Learned estimates of DFT results for known or invented materials (not first-principles results)

When Li2HgGeSe3S (space group Cm, no. 8) is calculated with ML-r2SCAN+rVV10 shifted to the HSE06 gap, the RI (long-wavelength limit) is 2.48.

When Sc10Ge3P3 (space group P-62m, no. 189) is calculated with ML-r2SCAN, the width of the photon-energy range with hyperbolic dispersion is 0.000 eV.